Nb3Ga/InP(001) by ML-r2SCAN meta-GGA → energy per unit interface area -0.2 J/m^2